Estimated by a model fitted to DFT

LaCu2 (0001)/Ti3Al (0001) stack; estimated r2SCAN+rVV10; work per unit area to separate the interface into two free surfaces 3.42 J/m^2
P63/mcm Zr5Si3(10-10) on Fd-3m LaPt2(110); estimated r2SCAN+rVV10; work per unit area to separate the interface into two free surfaces 3.99 J/m^2
Fd-3m HfW2(100) on P4/nmm SnO(001); estimated r2SCAN+rVV10 (remark: this method failed a lab check: work of separation); work per unit area to separate the interface into two free surfaces 2.34 J/m^2
Pnma CaTiO3(001) on Pnma LaGaO3(001); estimated r2SCAN+rVV10; work per unit area to separate the interface into two free surfaces 2.79 J/m^2